Surrogate-model predictions

Within surrogate HSE, the V_Zr-Mg_Zr associate in monoclinic zirconia [P2_1/c] is found to have a binding energy (positive if they attract) (Mg_Zr(-2) + v_Zr(-4) → Mg_Zr–v_Zr(-6)) of -1.08 eV.